Sr3Sb5O12 (R3), (11-20) surface; ML-r2SCAN; VBM depth below vacuum: 4.56 eV